Machine-learning estimates for known or invented materials

With ML-r2SCAN+rVV10 with HSE06 band edges, we obtain for a TiGe2 (001) (Fddd) contact to MoSe2 (0001) (P63/mmc) (remark: this method failed a lab check) an electron barrier height of 0.39 eV. Calculations on the (110) surface plane of RbLuI4 in C2/c, no. 15 with ML-r2SCAN+rVV10 yield an IP of 6.05 eV. With ML-r2SCAN+D3, we obtain for amorphous Ge37Sb20Si15S28 (remark: a learned potential made the glass) a ΔEf of -0.10 eV per atom. Calculations on Cs2Sc2ZrSe6 in C2/m, no. 12 with ML-r2SCAN+rVV10 yield a predicted band-gap energy of 1.38 eV. Calculations on Cs2Rb2MgZnBr8 in P-1, no. 2 with ML-r2SCAN+rVV10 yield a hole effective mass of 4.2 mₑ. With ML-r2SCAN, we obtain for Ra3Sr2Si2N6 in C2/c, no. 15 (remark: without LO-TO splitting) a highest phonon wavenumber at q = 0 (without LO–TO splitting) of 832 cm⁻¹. With ML-r2SCAN, we obtain for LaPb3 in contact with β-Ga2O3 (001) an interfacial energy per unit area (γ_int) of -1.41 J/m². With ML-r2SCAN+D3, we obtain for Ga43Ge30Te11Se16 glass (at.%) (remark: a learned potential made the glass) a predicted band gap Eg excluding band-tail states of 1.47 eV. Calculations on the ZnCdSe (68.75% Zn)/Zn0.8125Cd0.1875Se0.5625Te0.4375 interface, coherently strained to (001)-oriented GaAs0.625Sb0.375 with ML-HSE06 with spin–orbit coupling (remark: this method failed a lab check) yield a conduction band offset (Zn0.8125Cd0.1875Se0.5625Te0.4375 relative to Zn0.6875Cd0.3125Se) of 0.38 eV. With ML-r2SCAN, we obtain for CsAl3P6O20 in Aea2, no. 41 a hole effective mass of 8.4 mₑ. Calculations on amorphous S93Ta7 oxide with an ML model of a learned potential yield a density of 3.19 g/cc. With ML-HSE06, we obtain for Mo_Se in CuBSe2 in I-42d, no. 122 (remark: further charges may be stable) a (0/1-) CTL above the VBM of 1.14 eV. Calculations on Si0.77Zr0.23O0.53N0.98 glass with ML-r2SCAN+rVV10 (remark: a learned potential made the glass) yield a density of 3.54 g/cc. Calculations on a NbN (100) (Fm-3m) contact to K2Te (110) (Fm-3m) with ML-r2SCAN+rVV10 with HSE06 band edges (remark: this method failed a lab check) yield an electron barrier height of 0.59 eV. With ML-r2SCAN+rVV10, we obtain for monolayer phosphorene on Tl(0001) an unrelaxed work of separation W_sep of 0.54 J/m². Calculations on H6C8N2O in P4mm, no. 99 with ML-r2SCAN+rVV10 (remark: without LO-TO splitting) yield a highest phonon wavenumber at q = 0 (without LO–TO splitting) of 3438 cm⁻¹.